LiTaO$_{3}$ (11−20) (lithium niobate type) covered by Ni (111) by ML-r²SCAN+rVV10 with HSE06 band edges → φ$_{Bn}$ 1.56 eV
Ge$_{6}$Re$_{5}$Zr$_{5}$ (Amm2) by ML-r2SCAN meta-GGA → estimated E$_{gap}$ 0.00 eV
ML MoSe$_{2}$ supported on W (110) by ML-r²SCAN+rVV10 → unrelaxed interfacial cleavage energy 1.52 J m⁻²
MgN$_{2}$Pu (R-3m) by ML-HSE06 with spin-orbit coupling where it matters, averaged at 300 K, over all directions → direction-averaged hole mass from HSE06 1.38 m0
VAlO4 (P2/c), V migration by the vacancy mechanism, charge: 3, path: the easiest by ML-r²SCAN on a learned potential's paths → E$_{mig}$ 2.50 eV
amorphous Si$_{16.7}$Hf$_{13.9}$Mg$_{4.2}$O$_{65.3}$ by ML-r²SCAN with HSE06's shift (remark: a learned potential made the glass; this method failed a lab check) → estimated Tauc gap 6.06 eV
ML MoSSe (Se side down) supported on Ti$_{2}$CCl$_{2}$ by ML-r²SCAN+rVV10 → unrelaxed interfacial cleavage energy 0.29 J m⁻²
AlLi$_{2}$O$_{4}$Sc (P-3m1) by ML-r2SCAN meta-GGA → E$_{f}$ -3.03 eV per atom
Nb6Al3CrPtC7 (P-4m2) by ML-r2SCAN meta-GGA → compression modulus 228 GPa
valentinite (O$_{3}$Sb$_{2}$), S atom occupying an O lattice site by ML-r²SCAN with HSE06 band edges (remark: further charges may be stable) → E(+/0) - E$_{VBM}$ 0.57 eV
H in Ru at 600 K by ML-r2SCAN meta-GGA → intergranular segregation free energy -0.50 eV
Na (110)/YBO$_{3}$ (100) by ML-r²SCAN+rVV10 with HSE06 band edges (remark: this method failed a lab check) → φ$_{Bn}$ 2.21 eV
As$_{14}$Ba$_{3}$P$_{2}$Si$_{2}$ (P2$_{1}$) by ML-r2SCAN meta-GGA → r2SCAN-BTE orientationally averaged lattice thermal conductivity at 300 K in the isotopically pure limit 1.14 W/(m K)
AsIn (P6$_{3}$mc), In self-interstitial by ML-r²SCAN with HSE06 band edges (remark: further charges may be stable) → E(+/0) - E$_{VBM}$ 0.43 eV
Cu$_{6}$GeMoS$_{8}$ (F-43m), for T = 300 K by ML-r2SCAN meta-GGA → κ$_{L}$ (isotopically pure) 6.8 W/(m K)
Sn (I4$_{1}$/amd), Al at infinite dilution by ML-r2SCAN meta-GGA → enthalpy of dissolution of the solute from its elemental form 0.38 eV
BaCoGeO6 (C2) by ML-r²SCAN+U → effective hole mass 5.8 m0
Bi$_{2}$CoO$_{6}$Zr (C2/c) by ML-r²SCAN+U+rVV10 → estimated E$_{gap}$ 2.70 eV
La7K8SrO24 (P-1) by ML-r2SCAN meta-GGA → rigidity modulus 27.5 GPa
NV(110) slab (Fm-3m) by ML-r2SCAN meta-GGA → work function Φ 3.76 eV
Ga$_{2}$S$_{3}$(010) slab (Imm2), from the bulk band edges by ML-HSE06 hybrid DFT → ionization potential (IP) 6.64 eV
B$_{6}$O$_{12}$Sr$_{2}$Zn (P-1) by ML-r2SCAN meta-GGA → effective mass of electrons 0.58 m0
LiNbSiSe5 (P21/c) by ML-r2SCAN meta-GGA → rigidity modulus 13.4 GPa
Ir$_{2}$PdSr$_{2}$Y$_{4}$(0001) slab (R-3m) by ML-r2SCAN meta-GGA → surface energy 0.37 J m⁻²